# Values estimated by a neural network for real and hypothetical materials

ML-PBEsol gives CoCuPd₄Si₃ in Amm2, orthorhombic a formation energy per atom of -0.55 eV per atom.
ML-HSE06 gives Mg₁₄Ge₁₇N₃₂ in P1, triclinic a predicted bandgap of 3.54 eV.
ML-r²SCAN gives Y₆Ge₂GaS₃ in C2/m, monoclinic an unscreened plasma frequency of 2.63 eV.
ML-r2SCAN+rVV10 predicts that Pm-3m PrMg(111) on F-43m GaSb(110) (remark: this method failed a lab check) has an ideal work of separation of 2.12 J/m².
ML-r²SCAN gives the Sn–Zr antisite pair in Pb₂ZrSnO₆ in I4mm, tetragonal (charge: 0) an E_f (close antisite pair) of -0.04 eV.
ML-r²SCAN predicts that amorphous hafnium-carbon-hydrogen (26 at.% Hf, 33 at.% C and 41 at.% H, 2.086 g/cc) (remark: a learned potential made the glass) has a static k value of 14.9.
ML-r2SCAN+rVV10 predicts that Cs₂ZnTe₂ in Fddd, orthorhombic has a predicted bandgap of 2.38 eV.
ML-r2SCAN+rVV10 predicts that Ru (0001) in contact with zircon-structured HfSiO₄ (100) (remark: this method failed a lab check) has an ideal work of separation of 1.19 J/m².
ML-HSE06 predicts that Sr₇Pb₃N₂ in Pmna, orthorhombic has a predicted bandgap of 0.00 eV.
ML-r2SCAN+rVV10 gives amorphous Si₀.₆₅₂C₀.₃₄₈:H (34 at.% H, 1.929 g/cc) (remark: a learned potential made the glass) a Young's modulus of 76 GPa.
ML-r2SCAN+rVV10 gives BaAg₂Te₂ in P3̄m1, trigonal a formation energy per atom of -0.88 eV per atom.
ML-r²SCAN predicts that La₂Co₂Sn₂C in C2/m, monoclinic has a predicted bandgap of 0.00 eV.